Surrogate-model predictions

| Crystal | Theory | Remark | Work of interfacial separation [J/m^2] |
|---|---|---|---|
| Nb3Si(100)/TiAl(101) | surrogate r²SCAN+rVV10 | - | 3.59 |
| Pm-3n V3Sb(100) on Fm-3m NaF(100) | surrogate r²SCAN+rVV10 | this method failed a lab check: work of separation | 0.65 |